# Surrogate-model predictions for real and hypothetical materials

Calculations on CsTi2At7 (space group P21/m) (evaluated at temperature T = 300 K) with ML-r2SCAN+U+rVV10 yield an isotopically pure κph of 0.4 W m⁻¹ K⁻¹.
Calculations on Li2CaAt4 (space group C2/m) with ML-r2SCAN+rVV10 yield a lattice contribution to the thermal conductivity at room temperature (directional average, single isotope per element, r2SCAN + BTE) of 0.9 W m⁻¹ K⁻¹.
Calculations on Mg3Sb4As2Se12 (space group C2/m) (evaluated at temperature T = 300 K) with ML-r²SCAN yield an isotopically pure κph of 1.2 W m⁻¹ K⁻¹.
Calculations on Co2Si(P2O7)2 (space group Ima2) (evaluated at temperature T = 300 K) with ML-r2SCAN+U yield an isotopically pure κph of 1.9 W m⁻¹ K⁻¹.
With ML-r2SCAN+rVV10, we obtain for GaAlBr4 (space group Pnna) (at 300 K) an isotopically pure κph of 0.4 W m⁻¹ K⁻¹.
With ML-r2SCAN+U, we obtain for Cr3Si4O12 (space group P1) (evaluated at temperature T = 300 K) an isotopically pure κph of 7 W m⁻¹ K⁻¹.
With ML-r²SCAN, we obtain for GaGe2Si4As (space group I-4) (temperature: 300) a lattice contribution to the thermal conductivity at room temperature (directional average, single isotope per element, r2SCAN + BTE) of 74 W m⁻¹ K⁻¹.
With ML-r²SCAN, we obtain for BaCa11C24 (space group Pm) (evaluated at temperature T = 300 K) an isotopically pure κph of 3.2 W m⁻¹ K⁻¹.
Calculations on BeZnS2 (space group Cmc21) (temperature: 300) with ML-r2SCAN+rVV10 yield a lattice contribution to the thermal conductivity at room temperature (directional average, single isotope per element, r2SCAN + BTE) of 22 W m⁻¹ K⁻¹.
With ML-r²SCAN, we obtain for CdIn2SiP4 (space group I-42m) (evaluated at temperature T = 300 K) an isotopically pure κph of 19 W m⁻¹ K⁻¹.
With ML-r2SCAN+rVV10, we obtain for sodium monophosphide (space group P212121) (evaluated at temperature T = 300 K) an isotopically pure κph of 1.1 W m⁻¹ K⁻¹.
With ML-r²SCAN, we obtain for palladium(IV) oxide (space group P42/mnm) (evaluated at temperature T = 300 K) an isotopically pure κph of 76 W m⁻¹ K⁻¹.